crystal & functional & remark & E_c − E_F at the interface [eV] \\
\hline
Pm-3m MgPd(111) on P212121 GeF2(101) & ML-r2SCAN+rVV10 with HSE06 band edges & this method failed a lab check & 2.01 \\
Fd-3m ScNi2(110) on Cmme Pb2OClF(001) & ML-r2SCAN+rVV10 with HSE06 band edges & this method failed a lab check & 0.58 \\
YPd3(100) (Pm-3m) on a CuInTe2(110) (I-42d) substrate & ML-r2SCAN+rVV10 with HSE06 band edges & this method failed a lab check & 0.36 \\
MoSi2(001) (I4/mmm) on a Ca3WO6(001) (P21/c) substrate & ML-r2SCAN+rVV10 with HSE06 band edges & this method failed a lab check & 0.67 \\
ThRh3(110) (Pm-3m) on a BaGeO3(001) (P212121) substrate, lattice match 2 & ML-r2SCAN+rVV10 with HSE06 band edges & this method failed a lab check & 0.77 \\
Pa-3 CoS2(100) on Pnma Sb2Se3(100) & ML-r2SCAN+rVV10 with HSE06 band edges & this method failed a lab check & 0.38 \\
Pd2B(110) (Pnnm) on a TiS2(0001) (P-3m1) substrate & ML-r2SCAN+rVV10 with HSE06 band edges & this method failed a lab check & 0.25 \\
Fm-3m Au(111) on F-43m GaSb(110) & ML-r2SCAN+rVV10 with HSE06 band edges & this method failed a lab check & 0.48 \\
P-3m1 Ag2F(01-11) on F-43m ZnSe(100), fit 2 & ML-r2SCAN+rVV10 with HSE06 band edges & this method failed a lab check & 1.43 \\
Pmmn Cu3Al(100) on I4/mmm Ba4Sb2O(001) & ML-r2SCAN+rVV10 with HSE06 band edges & this method failed a lab check & 0.25 \\
Bi(0001) (R-3m) on a TeO2(100) (P41212) substrate & ML-r2SCAN+rVV10 with HSE06 band edges & this method failed a lab check & 1.65 \\
NbAu2(10-10) (P6/mmm) on a NiCl2(0001) (R-3m) substrate & ML-r2SCAN+rVV10 with HSE06 band edges & this method failed a lab check & 1.16 \\
SmRh(100) (Pm-3m) on a La2Si2O7(001) (P21/c) substrate, lattice match 2 & ML-r2SCAN+rVV10 with HSE06 band edges & this method failed a lab check; 4f levels left out & 2.49 \\
I41md NbAs(101) on Pnma YScO3(001) & ML-r2SCAN+rVV10 with HSE06 band edges & this method failed a lab check & 2.67 \\
ScGe2(010) (Cmcm) on a TiP2S6(100) (Fdd2) substrate & ML-r2SCAN+rVV10 with HSE06 band edges & this method failed a lab check & 0.50 \\
Pm-3m NdCd(110) on F-43m SiGe(110) & ML-r2SCAN+rVV10 with HSE06 band edges & this method failed a lab check; 4f levels left out & 0.67 \\
P63/mmc Cd(0001) on R-3m B6O(0001) & ML-r2SCAN+rVV10 with HSE06 band edges & this method failed a lab check & 0.27 \\
Ti5Si3(10-11) (P63/mcm) on an As2SO6(001) (P21212) substrate & ML-r2SCAN+rVV10 with HSE06 band edges & this method failed a lab check & 2.82 \\
MnAl(201) (P4/mmm) on a Si2As2O(100) (Cmc21) substrate & ML-r2SCAN+rVV10 with HSE06 band edges & this method failed a lab check & 1.27 \\
Pd13Te3(100) (Fd-3m) on a KNdTe2(10-11) (R-3m) substrate, lattice match 2 & ML-r2SCAN+rVV10 with HSE06 band edges & this method failed a lab check; 4f levels left out & 0.74 \\
I4/mcm Fe2B(101) on F-43m AlAs(100) & ML-r2SCAN+rVV10 with HSE06 band edges & this method failed a lab check & 1.14 \\
Mo(110) (Im-3m) on a RbLuO2(0001) (R-3m) substrate & ML-r2SCAN+rVV10 with HSE06 band edges & this method failed a lab check & 4.32 \\
Pd3B(010) (Pnma) on a K2PdCl4(001) (P4/mmm) substrate & ML-r2SCAN+rVV10 with HSE06 band edges & this method failed a lab check & 0.57 \\
NiB(010) (Cmcm) on a LaOF(101) (P4/nmm) substrate, lattice match 2 & ML-r2SCAN+rVV10 with HSE06 band edges & this method failed a lab check & 3.50 \\